Machine-learning estimates, not calculations

Crystal & Case & Functional & Result \\
\hline
alpha-quartz SiO$_2$ & $\mathrm{O_{Si}}$–$\mathrm{N_{i}}$ & ML-HSE06 & binding energy (positive if they attract) (O_Si(0) + N_i(0) → O_Si–N_i(0)) 3.6 eV \\
4H-SiC & $\mathrm{Ba_{C}}$–$\mathrm{Be_{C}}$ & ML-HSE06 & binding energy (positive if they attract) (Ba_C(+1) + Be_C(-1) → Ba_C–Be_C(0)) 2.57 eV \\